Learned estimates of DFT results for known or invented materials (not first-principles results):

With ML-r²SCAN, we obtain for Ba₂NiCuN in P4/mmm, No. 123 a plasma frequency of 3.34 eV. Calculations on Mg2Fe2Au in P4/mbm with ML-r²SCAN yield a plasma frequency of 4.12 eV. With ML-r²SCAN, we obtain for Zr₄RuCu in Cmmm, No. 65 a plasma frequency of 3.66 eV. With ML-r²SCAN, from the Fermi surface, we obtain for Ag₃TeSe₄ in Ibam, No. 72 a directionally averaged Drude plasma energy of 2.95 eV.